Estimates for ideal, clean interfaces

* orthorhombic Zr₂Se(100)/tetragonal strontium tungstate (112) stack: surrogate r²SCAN+rVV10 (remark: this method failed a lab check: work of separation) work of separation 0.89 J/m²
* F-43m NiMnSb(100) on Im-3m Fe(110): surrogate r²SCAN+rVV10 work of separation 3.63 J/m²
* Pm-3m VIr3(111) on P6/mmm TiB2(0001): surrogate r²SCAN+rVV10 work of separation 6.37 J/m²
* cubic indium phosphide (111)B/rhombohedral Sb₂Te₂Se(0001) stack: surrogate r²SCAN+rVV10 work of separation 0.26 J/m²
* orthorhombic silicon disulfide (110)/orthorhombic Sr₂Sn(001) stack: surrogate r²SCAN+rVV10 work of separation 0.46 J/m²
* cubic zinc selenide (110)/orthorhombic calcium titanate (100) stack: surrogate r²SCAN+rVV10 work of separation 1.04 J/m²
* cubic TbHg(100)/3C-Ag(110) stack: surrogate r²SCAN+rVV10 work of separation 2.28 J/m²
* kesterite-type Cu₂ZnGeTe₄(001)/tetragonal lanthanum oxychloride (001) stack: surrogate r²SCAN+rVV10 work of separation 0.38 J/m²